## Y4Bi3Te in R-3m
ML-DFT (r2SCAN) results
absorption of a small sphere in water (700 to 1350 nm): 5.47 μm²/μm³

## Pd4AgP in C2/c
ML-DFT (r2SCAN) results
absorption of a small sphere in water (700 to 1350 nm): 5.55 μm²/μm³

## Nb3N2 in Pbcn
ML-DFT (r2SCAN) results
absorption of a small sphere in water (700 to 1350 nm): 4.36 μm²/μm³

## ZrNiZn2 in I4/mmm
ML-DFT (r2SCAN) results
absorption of a small sphere in water (700 to 1350 nm): 5.41 μm²/μm³

## Pt2ZnGa in P4/mmm
ML-DFT (r2SCAN) results
absorption of a small sphere in water (700 to 1350 nm): 5.93 μm²/μm³

## NdNi3BRu in Cc
ML-DFT (r2SCAN) results
absorption of a small sphere in water (700 to 1350 nm): 3.97 μm²/μm³

## Mg4MoRh5 in P4/mmm
ML-DFT (r2SCAN) results
absorption of a small sphere in water (700 to 1350 nm): 4.79 μm²/μm³

## HfRhCu2 in I-4m2
ML-DFT (r2SCAN) results
absorption of a small sphere in water (700 to 1350 nm): 4.21 μm²/μm³

## LaPt3Si7 in R-3c
ML-DFT (r2SCAN) results
absorption of a small sphere in water (700 to 1350 nm): 3.43 μm²/μm³

## MoTaMn in Pmmm
ML-DFT (r2SCAN) results
absorption of a small sphere in water (700 to 1350 nm): 3.25 μm²/μm³

## La3Y2ScSb6 in R-3m
ML-r2SCAN+rVV10 results
absorption of a small sphere in water (700 to 1350 nm): 4.61 μm²/μm³

## Sr2Pd2Au in Immm
ML-DFT (r2SCAN) results
absorption of a small sphere in water (700 to 1350 nm): 8.46 μm²/μm³

## YV2Si2 in I4/mmm
ML-DFT (r2SCAN) results
absorption of a small sphere in water (700 to 1350 nm): 4.54 μm²/μm³

## Y2Ir4Mg3 in C2/m
ML-DFT (r2SCAN) results
absorption of a small sphere in water (700 to 1350 nm): 4.54 μm²/μm³

## TiNi4Zn2In in P4/mmm
ML-DFT (r2SCAN) results
absorption of a small sphere in water (700 to 1350 nm): 5.49 μm²/μm³

## AgZr2Pt9 in P-1
ML-DFT (r2SCAN) results
absorption of a small sphere in water (700 to 1350 nm): 3.81 μm²/μm³

## LaGa4Cu2 in P42/mnm
ML-DFT (r2SCAN) results
absorption of a small sphere in water (700 to 1350 nm): 3.17 μm²/μm³

## La2PdPt3Si4 in P-4m2
ML-DFT (r2SCAN) results
absorption of a small sphere in water (700 to 1350 nm): 7.32 μm²/μm³

## LaYSb2 in P4/nmm
ML-r2SCAN+rVV10 results
absorption of a small sphere in water (700 to 1350 nm): 4.76 μm²/μm³

## CaRh6Au6 in Immm
ML-DFT (r2SCAN) results
absorption of a small sphere in water (700 to 1350 nm): 3.62 μm²/μm³

## ScIrGa5 in P4/mmm
ML-DFT (r2SCAN) results
absorption of a small sphere in water (700 to 1350 nm): 5.33 μm²/μm³

## In2Sb2Te3 in R-3m
ML-r2SCAN+rVV10 results
absorption of a small sphere in water (700 to 1350 nm): 3.52 μm²/μm³

## Sb2Pd4Ga5 in Fmmm
ML-DFT (r2SCAN) results
absorption of a small sphere in water (700 to 1350 nm): 3.73 μm²/μm³

## ScTiAu2As4 in P-1
ML-DFT (r2SCAN) results
absorption of a small sphere in water (700 to 1350 nm): 4.49 μm²/μm³

## DyAgSn in P63mc
ML-DFT (r2SCAN) results
absorption of a small sphere in water (700 to 1350 nm): 2.59 μm²/μm³

## S2NiB2 in Cmmm
ML-DFT (r2SCAN) results
absorption of a small sphere in water (700 to 1350 nm): 6.95 μm²/μm³

## Ti3Pt4Zn2 in C2/m
ML-DFT (r2SCAN) results
absorption of a small sphere in water (700 to 1350 nm): 4.53 μm²/μm³

## Ag4Au3Ge in Immm
ML-DFT (r2SCAN) results
absorption of a small sphere in water (700 to 1350 nm): 2.57 μm²/μm³

## Sr2Zr2In3Cu2Pt4 in Amm2
ML-DFT (r2SCAN) results
absorption of a small sphere in water (700 to 1350 nm): 5.84 μm²/μm³

## La3Au4As4 in Immm
ML-DFT (r2SCAN) results
absorption of a small sphere in water (700 to 1350 nm): 5.09 μm²/μm³

## YMg2CuAu4 in R-3m
ML-DFT (r2SCAN) results
absorption of a small sphere in water (700 to 1350 nm): 3.30 μm²/μm³

## Hf2Al2CuSe in R-3
ML-DFT (r2SCAN) results
absorption of a small sphere in water (700 to 1350 nm): 4.87 μm²/μm³